Output of a DFT surrogate for known or invented materials:

Within ML-r²SCAN+rVV10 with HSE06 band edges, Pm-3m ScPt3(100) on Pm-3m ScF3(100) (remark: this method failed a lab check) is found to have a barrier height Φ_Bn of 2.00 eV.
Within ML-r²SCAN+rVV10, a (100)-oriented Ag2WO4 surface (I2_13, cubic) is found to have an IP of 6.25 eV.
Antimony at the germanium position (Sb_Ge) in Y3CuGeSe7 (P6_3, hexagonal) was studied in ML-DFT-HSE06 (remark: further charges may be stable), where its charge-state transition level (0/-1) referenced to the VBM equals 1.40 eV.
a-Te0.44Ga0.35As0.17Se0.04 was studied in ML-r²SCAN+D3 (remark: a learned potential made the glass), where its ΔE_f equals -0.23 eV/atom.
Within ML-DFT-r2SCAN, Tl2Zr3OF12 (R-3m, rhombohedral) is found to have a static k value of 17.5.
Within ML-DFT-r2SCAN, Na3Li2Ge2Ir3F25 (Cm, monoclinic) (for T = 300 K) is found to have a phonon thermal conductivity of the isotopically pure crystal of 0.94 W/m·K.
Within ML-r²SCAN+rVV10, K2InBTe5 (P1, triclinic) is found to have an estimated band-gap energy of 1.27 eV.
Within ML-r²SCAN+rVV10, Ba3Bi2 (I-42d) (remark: without LO-TO splitting) is found to have a top zone-centre optical mode of 109 cm⁻¹.
Sr2LaOsO6 (P2_1/c, monoclinic) was studied in ML-DFT-r2SCAN, where its static k value equals 22.0.
Within ML-r²SCAN+rVV10 with HSE06 band edges, antisite selenium on the zinc sublattice (Se_Zn) in Zn3Se2S (Cc, monoclinic) (remark: further charges may be stable) is found to have a charge-state transition level (+1/0) referenced to the VBM of 0.71 eV.
Within ML-DFT-r2SCAN, amorphous silicon-boron-nitrogen-hydrogen (36 at.% Si, 8 at.% B, 28 at.% N and 28 at.% H, ρ = 2.419 g/cm³) (remark: a learned potential made the glass) is found to have a dielectric constant κ (static) of 9.0.
a (100)-oriented AgBi2S4 surface (Fd-3m, cubic) was studied in ML-r²SCAN+rVV10, where its WF equals 5.31 eV.
Within an ML model of the study of adsorption in HSE06+D4 (starting from r²SCAN's structures), the (121) surface of BaIn2O4 (Pnma) is found to have a HSE06+D4 adsorption energy of hydrogen of -0.48 eV.
Within ML-r²SCAN+rVV10 with HSE06 band edges, Cu(001) on β-NaFeO2-structured MgSiN2(100) is found to have a barrier height Φ_Bn of 3.26 eV.
Within ML-r²SCAN+rVV10, Ge4As2S (R-3m, rhombohedral) is found to have an estimated band-gap energy of 0.00 eV.
Within ML-r²SCAN+U and HSE06, BaScBiNiO6 (P1) is found to have a static k value of 15.3.
Within ML-DFT-r2SCAN, Sc3Rh4B2 (P2/m) is found to have an estimated band-gap energy of 0.00 eV.
Within ML-r²SCAN+rVV10, AgZn3GaS5 (P1, triclinic) is found to have an average lattice thermal conductivity κ_L at 300 K without isotope scattering (Boltzmann transport equation, r2SCAN) of 4.5 W/m·K.
The (01-12) surface of RbThCuTe2As (R-3m) was studied in ML-DFT-r2SCAN, where its surface energy γ equals 0.34 J m⁻².
the interface of In0.125Al0.875P with InAs0.4375P0.5625 grown on Al0.375Ga0.625As(001) was studied in ML-HSE06 + spin-orbit coupling (remark: this method failed a lab check), where its valence band step from InAs0.4375P0.5625 to In0.125Al0.875P equals -0.83 eV.
Within ML-r²SCAN+rVV10, the MAX-phase Ti2GaN(0001)/rhombohedral Al2O3(01-12) interface (remark: this method failed a lab check) is found to have a work of separation W_sep of 2.24 J m⁻².
the monoclinic HfTe3(001)/tetragonal InGaSb2(001) [zincblende (100)] interface was studied in ML-r²SCAN+rVV10 with HSE06 band edges (remark: this method failed a lab check), where its barrier height Φ_Bn equals 0.46 eV.
the interface of In0.75Al0.1875Ga0.0625As0.75Sb0.25 with In0.5625Ga0.4375As grown on GaSb(001) was studied in ML-HSE06 + spin-orbit coupling (remark: this method failed a lab check), where its conduction band step from In0.75Al0.1875Ga0.0625As0.75Sb0.25 to In0.5625Ga0.4375As equals -0.24 eV.
Within ML-r²SCAN+rVV10, Cu3YTe4 (P-43m, cubic) is found to have an estimated band-gap energy of 0.00 eV.
Within ML-r²SCAN+rVV10 with HSE06 band edges, the tetragonal MnF2(100)/cubic Ge(100) heterojunction is found to have a valence band step from Ge to MnF2 of -2.79 eV.
Lanthanum at the strontium position (La_Sr) in SrSi7Sb10 (P1, triclinic) was studied in ML-r²SCAN with HSE06 band edges (remark: further charges may be stable), where its charge-state transition level (+1/0) referenced to the VBM equals 0.61 eV.
Within ML-r²SCAN+rVV10, the tetragonal Ni2B(211)/cubic Laves phase PrPt2(100) interface (remark: this method failed a lab check) is found to have a work of separation W_sep of 3.39 J m⁻².
A dilute Sn impurity in Ag (P6_3/mmc, hexagonal) was studied in ML-DFT-r2SCAN, where its heat of solution ΔH_sol from the pure element equals 0.04 eV.
Ba3WO5Cl2 (Cmcm) was studied in ML-DFT-r2SCAN, where its hole effective mass m_h* equals 3.4 m_e.
Within ML-HSE06 with spin-orbit coupling where it matters, averaged at 300 K, over all directions, Zn2GeS4 (Pmn2_1, orthorhombic) is found to have a HSE06 mean hole effective mass m_h* of 1.02 m_e.
Y3Ge12Pd3C14N2 (I4/m, tetragonal) was studied in ML-r²SCAN+rVV10, where its shear modulus equals 90 GPa.
the rock-salt MgO(100)/hexagonal CuAlO2(11-20) heterojunction was studied in ML-r²SCAN+rVV10 with HSE06 band edges, where its valence band step from CuAlO2 to MgO equals -1.89 eV.